Values estimated by a neural network for real and hypothetical materials (not calculations):

## KTaO3/PbSnO3, (001) orientation, at the in-plane lattice constant of BaHf0.25Ti0.75O3
an ML model of a dielectric-dependent hybrid + spin-orbit coupling results
remark: this method failed a lab check
electron barrier from KTaO3 into PbSnO3: -0.04 eV

## β-Ga1.5Al0.5O3/β-Ga0.75Al1.25O3, (001) orientation, at the in-plane lattice constant of β-Ga2O3
an ML model of a dielectric-dependent hybrid + spin-orbit coupling results
remark: this method failed a lab check
electron barrier from β-Al0.5Ga1.5O3 into β-Al1.25Ga0.75O3: 0.72 eV